Machine-learning estimates, not calculations

We ran estimated r2SCAN+rVV10 on a film of LaCu2 (0001) on NaHF2 (01-12) (remark: this method failed a lab check: work of separation) and found that its ideal work of separation (W_sep) is 0.34 J/m2.
When a film of TbAs (100) on AlInAs2 (100) [zincblende (110)] is calculated with estimated r2SCAN+rVV10 (remark: this method failed a lab check: work of separation), the ideal work of separation (W_sep) is 0.89 J/m2.